Machine-learning estimates, not calculations

| Formula | Space group | Case | Method | Result |
|---|---|---|---|---|
| bixbyite In2O3 | Ia-3 | As on O's site next to Ga on In's site | surrogate HSE06 | complex binding energy with E_F at mid-gap 1.25 eV |
| zinc-blende InP | - | Ga at a P site beside As on the In site | ML-estimated HSE06 | binding energy of the pair in charge state +1 1.45 eV |
| diamond cubic Si | Fd-3m | C at a Si site next to an extra, interstitial Co atom | ML-HSE06 | energy lowering upon pairing, C_Si(0) + Co_i(0) → C_Si–Co_i(0) 0.08 eV |
| 2H-WSe2 | P63/mmc | one Si atom in place of a host Se atom immediately neighbouring a single W vacancy | estimated HSE06 | binding energy (positive if they attract) (Si_Se(0) + v_W(0) → Si_Se–v_W(0)) 1.93 eV |
| cubic Sc2O3 | Ia-3 | N_O-K_i complex | estimated HSE06 | binding energy (positive if they attract) (between neutral defects) 3.88 eV |
| α-Al2O3 | R-3c | Fe_Al substitution beside substitutional F on the O sublattice | estimated HSE06 | binding energy (positive if they attract) (F_O(+1) + Fe_Al(-1) → F_O–Fe_Al(0)) 0.85 eV |
| wurtzite BeO | - | nearest-neighbor pair of Y in place of one Be atom and Mg substituting for Be | ML-predicted HSE06 | binding energy (positive if they attract) (Mg_Be(-2) + Y_Be(-1) → Mg_Be–Y_Be(-3)) 0.78 eV |
| orthorhombic Si2N2O | - | Ni at a Si site next to substitutional Se on the O sublattice | ML-estimated HSE06 | binding energy (positive if they attract) (Ni_Si(0) + Se_O(+1) → Ni_Si–Se_O(+1)) 2.96 eV |
| wurtzite GaN | - | Cu_i interstitial beside an extra, interstitial Cu atom | ML-predicted HSE06 | fixed-charge binding energy (q = +3) -0.6 eV |
| monoclinic HfO2 | - | W on Hf's site next to interstitial Cu | ML-predicted HSE06 | association energy for W_Hf(0) + Cu_i(-1) → W_Hf–Cu_i(-1) 0.8 eV |
| monoclinic ZrO2 | P21/c | Sr on Zr's site next to interstitial Ni | ML-HSE06 | binding energy of the -2 complex 0.43 eV |
| bixbyite Y2O3 | - | Be-on-Y substitution immediately neighbouring the Te_O substitutional defect | surrogate HSE06 | pair binding energy (Be_Y(-1) + Te_O(+2) → Be_Y–Te_O(+1)) 2.98 eV |
| h-BN | P63/mmc | Ge substituting for B as a nearest neighbour of the Na_i defect | ML-predicted HSE06 | energy released by the reaction Ge_B(-1) + Na_i(-1) → Ge_B–Na_i(-2) 1.43 eV |
| 2H-MoS2 | P63/mmc | Cl_i-Mn_i complex | surrogate HSE06 | binding energy, neutral complex from neutral partners 1.08 eV |
| beta-Si3N4 | P63/m | substitutional Cd on the Si sublattice paired with Ti in place of one Si atom | surrogate HSE06 | charge-neutral pair binding energy 0.38 eV |
| 2H-AlN | - | Sn_Al-Zn_Al complex | ML-predicted HSE06 | fixed-charge binding energy (q = +1) 0.1 eV |
| Hf0.5Zr0.5O2 in hafnia's polar orthorhombic form, with Hf and Zr in alternate (001) planes | - | substitutional Se on the O site and the Cd_Zr substitutional defect side by side | ML-HSE06 | binding energy of the complex formed via Cd_Zr(0) + Se_O(+6) → Cd_Zr–Se_O(+6) 2.85 eV |
| cubic ZnS | - | C_S-Cl_S complex | ML-predicted HSE06 | binding energy at E_F = the valence band's top -0.55 eV |
| crystalline InGaZnO4, with Ga and Zn ordered in rows | - | first-neighbour pair formed by N on the O sublattice and Sb substituting for Zn | estimated HSE06 | pair binding energy (N_O(+4) + Sb_Zn(+3) → N_O–Sb_Zn(+7)) -2.75 eV |
| α-quartz SiO2 | - | Te substituting for O immediately neighbouring Na at an interstitial site | ML-HSE06 | binding energy (positive if they attract) (Te_O(0) + Na_i(+1) → Te_O–Na_i(+1)) 0.28 eV |
| zinc-blende AlAs | - | nearest-neighbor pair of a Re_Al substitution and fluorine substituting for arsenic | ML-HSE06 | pair binding energy (F_As(+2) + Re_Al(+1) → F_As–Re_Al(+3)) -0.26 eV |
| hexagonal La2O3 | P-3m1 | Sr_La-Na_i pair | ML-estimated HSE06 | binding energy for E_F pinned at the conduction band's bottom 0.09 eV |
| zincite (ZnO) | - | chlorine at an oxygen site paired with an extra, interstitial nickel atom | ML-estimated HSE06 | binding energy of the complex formed via Cl_O(+1) + Ni_i(0) → Cl_O–Ni_i(+1) -0.01 eV |
| 4H-SiC | - | substitutional Nb on the Si site paired with a single O interstitial at nearest-neighbour distance | ML-predicted HSE06 | binding energy (positive if they attract) (Nb_Si(+1) + O_i(0) → Nb_Si–O_i(+1)) 1.06 eV |
| zinc-blende SiGe | - | O on Si's site next to P on Ge's site, an ordered alloy | surrogate HSE06 | stabilization energy of the pair in O_Si(0) + P_Ge(+1) → O_Si–P_Ge(+1) 0.98 eV |
| diamond-cubic Ge | Fd-3m | Bi_Ge substitution next to Hf replacing a Ge atom | surrogate HSE06 | fixed-charge binding energy for Bi_Ge(+1) + Hf_Ge(0) → Bi_Ge–Hf_Ge(+1) 0.11 eV |
| hafnon, HfSiO4 | - | Ag_Si-P_Si complex | ML-predicted HSE06 | binding energy associated with Ag_Si(-3) + P_Si(-1) → Ag_Si–P_Si(-4) -0.35 eV |
| rhombohedral LaAlO3 | - | nearest-neighbor pair of a Ta_Al substitution and Si on the O site | estimated HSE06 | binding energy for Si_O(0) + Ta_Al(+2) → Si_O–Ta_Al(+2) 0.66 eV |
| zinc-blende GaAs | F-43m | complex of arsenic at a gallium site and an extra, interstitial lithium atom | surrogate HSE06 | binding energy for As_Ga(0) + Li_i(+1) + 2 e⁻ → As_Ga–Li_i(-1) 0.37 eV |
| rock-salt magnesium oxide | - | vanadium interstitial paired with an O vacancy defect | ML-predicted HSE06 | association energy (neutral pair from neutral constituents, isolated defects minus complex) 1.21 eV |
| β-Ga2O3 | - | substitutional Nb on the Ga site as a nearest neighbour of Ta at a site normally held by Ga | estimated HSE06 | binding energy of the complex formed via Nb_Ga(+1) + Ta_Ga(+1) → Nb_Ga–Ta_Ga(+2) 0.02 eV |
| zinc-blende GaSb | - | beryllium in place of one gallium atom paired with lanthanum replacing a gallium atom | ML-predicted HSE06 | binding energy for all-neutral constituents 0.19 eV |